Estimates, from a fitted model

Columns: ML-estimated thermal conductivity κ [W/m·K]; ML-estimated melting temperature [kelvin]
ZrS₅ is 4.1 919
LiY₀.₈₅Lu₀.₁₅F₄ is 4.7 1104
CrBa₂C₂O₆F₃ is 1.6 1278
CrAs2 (space group Pnnm) is 6.6 1308
RhMnMg₃ is 13 1091
Zn₀.₈₇Mg₀.₁₃Se (space group P6₃mc, hexagonal) is 4.2 1607
YbMg2P0.02As1.98 (space group P-3m1) is 3.3 1718
Li₂.₂As₀.₄₆Se₀.₅₄ (space group Fm3̄m, cubic) is 3.0 1409
Li₃NdN₂ is 3.5 1378
Se₄Br₂O₁₅ (space group P1, triclinic) is 1.9 472
Ni0.8Cu0.2O1.007 is 12 1870
YSSb is 14 1757
Sn₂SrH₂O₄ is 1.6 883
BaDyCsTe₃ is 0.8 1529
SnCoSr is 4.2 1313
PtPSe₃ is 3.5 892
SnTiTe₃ (space group R3̄, rhombohedral) is 0.8 1062
Be₀.₀₁Zn₀.₉₉Se (space group F4̄3m, cubic) is 11 1744
CoNbSb (space group F4̄3m, cubic) is 11 1770
SrHfTe₃ is 0.68 1526
Tl₂LiI₃ is 0.28 614
TaRbGeSe₅ (space group P2₁2₁2₁, orthorhombic) is 0.69 1063
CaH4CrO6 is 2.2 759
ZnRb₄As₂ is 1.0 923
BiMnC₅Cl₂O₅ is 1.8 766
Cu₀.₉₅Tl₀.₀₅AgS is 0.37 1002
ZnSnP₀.₇₈As₁.₂₂ is 3.0 1076
BaSr₂Sb₁.₉₂As₀.₀₈ is 1.6 1573
Ge₂Ru is 6.1 1514
Nb₀.₅₅Zr₀.₄₅ is 12 1855
AuY₃Se₆ is 0.9 1499
BaHN is 2.3 954